Estimated by a model fitted to DFT

hafnon, HfSiO4, one As atom in place of a host O atom directly beside substitutional C on the Hf site
functional: ML-HSE06
remark: shallow levels aren't counted
depth of the +5/+3 level below the CBM: 6.21 eV